Machine-learning estimates, not calculations

* Cr (110) bonded to MoO₃ (100): ML-estimated r2SCAN+rVV10 (remark: this method failed a lab check: a work of adhesion's change between two substrates) reversible work per unit area to separate the interface into two free surfaces 2.35 J m-2